Approximate values from a learned model for known or invented materials

ML-r2SCAN+rVV10 predicts that La(001) on CrB-type NbB(010) (remark: this method failed a lab check) has a work of separation of 2.80 J/m².
ML-r2SCAN+rVV10 gives Ga(010) on rock salt-type LiCl(110) (remark: this method failed a lab check) a work of separation of 0.34 J/m².
ML-r2SCAN+rVV10 predicts that Ir(111) on YF3(001) (β-YF3 structure) (remark: this method failed a lab check) has a work of separation of 0.69 J/m².
ML-r2SCAN+rVV10 gives Zr(0001) on rutile-type OsO2(110) (remark: this method failed a lab check) a work of separation of 5.71 J/m².
ML-r2SCAN+rVV10 predicts that AgMg(110) on C40-type NbSi2(11−21) (remark: this method failed a lab check) has a work of separation of 2.11 J/m².
ML-r2SCAN+rVV10 predicts that Sn(100) on Ru-terminated caesium chloride-type RuSi(111) (remark: this method failed a lab check) has a work of separation of 2.02 J/m².
ML-r2SCAN+rVV10 gives TiAl(101) on B-terminated aluminium diboride-type MgB2(0001) (remark: this method failed a lab check) a work of separation of 5.57 J/m².
ML-r2SCAN+rVV10 gives Pd(111) on pseudobrookite-type Ta3N5(110) (remark: this method failed a lab check) a work of separation of 2.02 J/m².
ML-r2SCAN+rVV10 gives RuAl(110) on Si-terminated FeSi-type CoSi(111) (remark: this method failed a lab check) a work of separation of 3.85 J/m².
ML-r2SCAN+rVV10 gives Ca(111) on wurtzite-type GaN(10−10) (remark: this method failed a lab check) a work of separation of 2.04 J/m².
ML-r2SCAN+rVV10 gives Cu3Au(111) on B-terminated aluminium diboride-type VB2(0001) (remark: this method failed a lab check) a work of separation of 3.11 J/m².
ML-r2SCAN+rVV10 gives Au(111) on Ti-ended Ti5Si3(0001) (Mn5Si3 structure) (remark: this method failed a lab check) a work of separation of 3.33 J/m².
ML-r2SCAN+rVV10 predicts that Li(110) on rhombohedral trifluoride-type AlF3(10−10) (remark: this method failed a lab check) has a work of separation of 0.91 J/m².
ML-r2SCAN+rVV10 gives Mo(110) on ZnF2(100) (rutile structure) (remark: this method failed a lab check) a work of separation of 1.60 J/m².
ML-r2SCAN+rVV10 gives AgMg(110) on MgWO4(−111) (wolframite structure) (remark: this method failed a lab check) a work of separation of 0.99 J/m².
ML-r2SCAN+rVV10 predicts that CuPd(110) on Si3N4(10−10) (β-silicon nitride type) (remark: this method failed a lab check) has a work of separation of 2.30 J/m².
ML-r2SCAN+rVV10 predicts that Au(111) on FeB-type HfSi(111) (remark: this method failed a lab check) has a work of separation of 2.67 J/m².
ML-r2SCAN+rVV10 gives Bi(0001) on Al-terminated 211 MAX-type Ta2AlC(0001) (remark: this method failed a lab check) a work of separation of 1.00 J/m².
ML-r2SCAN+rVV10 predicts that Cr(110) on MoB(112) (α-MoB structure) (remark: this method failed a lab check) has a work of separation of 4.48 J/m².
ML-r2SCAN+rVV10 gives Pt3Sn(111) on CuAl2-type Ta2Si(101) (remark: this method failed a lab check) a work of separation of 4.20 J/m².
ML-r2SCAN+rVV10 gives Pt(111) on fluorite-type CeO2(111) (remark: this method failed a lab check) a work of separation of 1.41 J/m².
ML-r2SCAN+rVV10 gives Ir(111) on rock salt-type NbN(110) (remark: this method failed a lab check) a work of separation of 4.25 J/m².
ML-r2SCAN+rVV10 gives Ta(110) on BaO-terminated cubic perovskite-type BaTiO3(001) (remark: this method failed a lab check) a work of separation of 1.21 J/m².
ML-r2SCAN+rVV10 predicts that Ir(111) on α-MoB-type MoB(112) (remark: this method failed a lab check) has a work of separation of 4.84 J/m².